Surrogate-model predictions

1. P-62m TaN(10-10) on R-3 Pd20Te7(11-20): ML-estimated r²SCAN+rVV10 W_sep 3.22 J/m2
2. magnesium hydride (101)/boron phosphide (110) interface: ML-estimated r²SCAN+rVV10 W_sep 2.22 J/m2
3. nickel nitride (0001)/Co2MnSi (110) interface: ML-estimated r²SCAN+rVV10 W_sep 4.31 J/m2
4. interface between nickel (001) and FeB-structured titanium monoboride (101): ML-estimated r²SCAN+rVV10 (remark: this method has passed no lab check, and failed one on pairs that react) W_sep 4.46 J/m2
5. titanium trialuminide (112)/tin telluride (110) interface: ML-estimated r²SCAN+rVV10 (remark: this method failed a lab check: work of separation) W_sep 1.1 J/m2
6. titanium trialuminide (112)/Ta3AlC2 (0001) interface: ML-estimated r²SCAN+rVV10 W_sep 4.23 J/m2
7. Cmcm ZrGe2(010) on I-4 Cu2ZnSnS4(100): ML-estimated r²SCAN+rVV10 (remark: this method failed a lab check: work of separation) W_sep 1.91 J/m2
8. interface between Al3Sc (111) and tantalum nitride (11−20) (ε-TaN type): ML-estimated r²SCAN+rVV10 (remark: this method has passed no lab check, and failed one on pairs that react) W_sep 2.18 J/m2
9. Ga2AsP (100) [zincblende (110)]/lithium arsenide (10-10) interface: ML-estimated r²SCAN+rVV10 W_sep 0.71 J/m2
10. molybdenum disilicide (101)/ruthenium (10-10) interface: ML-estimated r²SCAN+rVV10 W_sep 5.1 J/m2
11. tungsten disilicide (101)/YRh2 (110) interface: ML-estimated r²SCAN+rVV10 W_sep 4.09 J/m2
12. P-6m2 TaN(10-11) on F-43m CdS(110): ML-estimated r²SCAN+rVV10 (remark: this method failed a lab check: work of separation) W_sep 2.46 J/m2
13. TiRe (111)/RbTmO2 (10-14) interface: ML-estimated r²SCAN+rVV10 (remark: this method failed a lab check: work of separation) W_sep 1.68 J/m2
14. interface between silver (111) and calcite-structured calcium carbonate (10−14): ML-estimated r²SCAN+rVV10 (remark: this method failed a lab check: a work of adhesion's change between two substrates) W_sep 0.53 J/m2
15. Zr2Ni (110)/aluminum (100) interface: ML-estimated r²SCAN+rVV10 W_sep 3.3 J/m2
16. Fm-3m Ir(100) on P4/nmm LaOF(001): ML-estimated r²SCAN+rVV10 (remark: this method failed a lab check: work of separation) W_sep 1.05 J/m2